Estimated by a model fitted to DFT

| compound | symmetry | case | theory | remark | result |
|---|---|---|---|---|---|
| anatase (titania) | - | (v_Ti–S_O) defect complex | estimated HSE | shallow levels aren't counted | (2-/4-) CTL below the CBM 0.72 eV |
| h-boron nitride | P6₃/mmc, No. 194 | (Li_B–Be_B) defect complex | ML-predicted HSE | shallow levels aren't counted | (-/2-) CTL below the CBM 2.62 eV |
| monoclinic hafnium dioxide | - | (Fe_Hf–C_O) defect complex | estimated HSE | shallow levels aren't counted | (-/3-) CTL below the CBM 1.94 eV |
| monoclinic zirconium oxide | P2₁/c, No. 14 | (Clᵢ–Ta_Zr) defect complex | ML-predicted HSE | shallow levels aren't counted | (0/-) CTL below the CBM 0.59 eV |
| bixbyite yttrium(III) oxide | - | (Ge_Y–C_O) defect complex | surrogate HSE | shallow levels aren't counted | (0/-) CTL below the CBM 2.12 eV |
| sinoite (disilicon dinitride oxide) | - | (Re_Si–O_N) defect complex | surrogate HSE | shallow levels aren't counted | (2-/3-) CTL below the CBM 0.05 eV |